Estimates from a network trained on simulations for possibly hypothetical materials (not simulated directly).

[ML-r²SCAN] Au9YCa2 [R-3m]: elastic constant (C13) = 84 GPa
[ML-r²SCAN+rVV10] C4H16Al2N2S7Sb2 [C2/c]: elastic constant (C13) = 10 GPa
[ML-r²SCAN+rVV10 and r²SCAN] AgLa3SiSe7 [P6_3]: elastic constant (C13) = 44 GPa
[ML-r²SCAN] Ir4Zn11Al2CaBa [Pnma]: elastic constant (C13) = 63 GPa
[ML-r²SCAN+rVV10] LaBaS2Br [C2/m]: elastic constant (C13) = 26 GPa
[ML-r²SCAN] Al3RhIn2 [R-3m]: elastic constant (C13) = 64 GPa
[ML-r²SCAN] Zn5K3Sb [Imma]: elastic constant (C13) = 14 GPa
[ML-r²SCAN] Rb2O2H2SeCl4 [Cmc2_1]: elastic constant (C13) = 9 GPa
[ML-r²SCAN] Ag3Sc2Ca [P4/mmm]: elastic constant (C13) = 52 GPa
[ML-r²SCAN] FeZn2Sc5Mg2 [P4/mmm]: elastic constant (C13) = 50 GPa
[ML-r²SCAN+rVV10] Cd4H8Cl2CoS2 [C2/c]: elastic constant (C13) = 20 GPa
[ML-r²SCAN] TiSn2O6 [C2/c]: elastic constant (C13) = 115 GPa
[ML-r²SCAN+rVV10] AgGa6ScTe9Se [P-1]: elastic constant (C13) = 19 GPa
[ML-r²SCAN] Co5Zn4NbTi2 [C2/m]: elastic constant (C13) = 90 GPa
[ML-r²SCAN] La2CoRhAl4 [Amm2]: elastic constant (C13) = 47 GPa
[ML-r²SCAN+rVV10] PbNa3Cl5 [Cmc2_1]: elastic constant (C13) = 18 GPa
[ML-r²SCAN+U] Ti3VSb2Se6O24 [R3]: elastic constant (C13) = 22 GPa
[ML-r²SCAN] Al8SiPt [P-6m2]: elastic constant (C13) = 76 GPa
[ML-r²SCAN] Zn2Cu [Cmcm]: elastic constant (C13) = 88 GPa
[ML-r²SCAN] Ir6WTi5 [Immm]: elastic constant (C13) = 196 GPa
[ML-r²SCAN+U] NiBe2Y2Si2O10 [P2_1/c]: elastic constant (C13) = 100 GPa
[ML-r²SCAN] ordered Ba0.5Ca0.5Pt [P-6m2]: elastic constant (C13) = 34 GPa
[ML-r²SCAN] U4Ge4TeSe3 [Fddd]: elastic constant (C13) = 45 GPa
[ML-r²SCAN] Zn2CuSr3 [P4/mmm]: elastic constant (C13) = 18 GPa
[ML-r²SCAN] InGa2BaGe [Imm2]: elastic constant (C13) = 32 GPa
[ML-r²SCAN+rVV10] BaAg2ZrTe4 [I222]: elastic constant (C13) = 24 GPa
[ML-r²SCAN] Cu4Ag2Te12W3 [P222_1]: elastic constant (C13) = 16 GPa
[ML-r²SCAN] GaIn2N3O12 [P-3m1]: elastic constant (C13) = 53 GPa
[ML-r²SCAN] MnHf2P3 [R-3m]: elastic constant (C13) = 83 GPa
[ML-r²SCAN] CoMgGe2 [P4/mmm]: elastic constant (C13) = 68 GPa
[ML-r²SCAN+rVV10] SnZn2SrTe4 [Cmcm]: elastic constant (C13) = 24 GPa
[ML-r²SCAN] Ir3AuLa2Si4 [P-4m2]: elastic constant (C13) = 132 GPa